| formula | symmetry | method | electron effective mass m* [m_e] |
|---|---|---|---|
| Be<sub>6</sub>Si<sub>3</sub>GeO<sub>14</sub> | R32 | ML-r²SCAN | 0.61 |
| OsK<sub>2</sub>COBr<sub>5</sub> | Pnma | ML-r2SCAN+rVV10 | 12.3 |
| Al<sub>2</sub>Ca<sub>3</sub>Sr<sub>5</sub>BaTe<sub>12</sub> | P-4 | ML-r2SCAN+rVV10 | 0.50 |
| FeGeCrO<sub>6</sub> | P4<sub>2</sub>nm | ML-r2SCAN+U | 4.0 |
| GaP<sub>10</sub> | P-1 | ML-r2SCAN+rVV10 | 0.82 |
| Cd(H2TaO4)2·2H2O | P21/c | ML-r2SCAN+rVV10 | 2.45 |
| Bi<sub>2</sub>Sr<sub>4</sub>Se | I4/mmm | ML-r2SCAN+rVV10 | 0.195 |
| WLi<sub>3</sub>RbO<sub>5</sub> | C2/m | ML-r²SCAN | 6.2 |
| ZnLiRbSe<sub>2</sub> | I-4m2 | ML-r²SCAN | 0.227 |
| Re<sub>5</sub>Ta<sub>2</sub>Ce<sub>3</sub>Ca<sub>5</sub>Br<sub>30</sub> | P4/nmm | ML-r²SCAN | 17.6 |
| CdTl<sub>2</sub>Te<sub>2</sub> | Ibam | ML-r²SCAN | 0.32 |
| Ga2Si2O7 | Fdd2 | ML-r²SCAN | 0.41 |
| Mg3B7O13F | P3m1 | ML-r²SCAN | 0.65 |
| GdSiSbO6 | P312 | ML-r²SCAN | 0.64 |
| LiSn<sub>4</sub>P<sub>3</sub>O<sub>12</sub> | R3c | ML-r²SCAN | 1.79 |
| Cs2Cu3Ag3I4Cl28 | C2/c | ML-r2SCAN+rVV10 | 5.7 |
| ZnBe<sub>2</sub>Po<sub>3</sub> | Fdd2 | ML-HSE06+SOC | 0.165 |
| Ga<sub>2</sub>YLaCa<sub>2</sub>O<sub>8</sub> | P-1 | ML-r²SCAN | 0.50 |
| WSr<sub>3</sub>O<sub>6</sub> | R-3 | ML-r2SCAN+rVV10 | 1.60 |
| CsTlO2 | R-3m | ML-r²SCAN | 0.31 |
| SrTe<sub>2</sub> | I4/mcm | ML-r2SCAN+rVV10 | 0.46 |
| PAuSeS<sub>2</sub> | Pm | ML-r²SCAN | 0.48 |
| Li2Ti4O9 | P-3c1 | ML-r²SCAN | 4.4 |
| As2SeS2 | C2/m | ML-r2SCAN+rVV10 | 0.29 |
| Fe8CO12 | P21/m | ML-r2SCAN+U | 9.3 |
| CdBaHCl<sub>3</sub> | P3m1 | ML-r2SCAN+U+rVV10 | 0.52 |
| MgK<sub>2</sub>GeTe<sub>4</sub> | I-42m | ML-r2SCAN+rVV10 | 0.36 |
| NbCu<sub>2</sub>SmSr<sub>2</sub>O<sub>8</sub> | P4/mmm | ML-r²SCAN | 0.92 |
| BaGaBi | P3m1 | ML-r2SCAN+rVV10 | 0.268 |
| ZnBe<sub>3</sub>Sr<sub>4</sub>Ge<sub>8</sub>N<sub>16</sub> | P1 | ML-r²SCAN | 0.32 |
| CuC<sub>6</sub>N<sub>4</sub>H<sub>6</sub> | P2<sub>1</sub>/c | ML-r2SCAN+rVV10 | 12.1 |
| YScO<sub>4</sub> | P2<sub>1</sub>/c | ML-r²SCAN | 1.95 |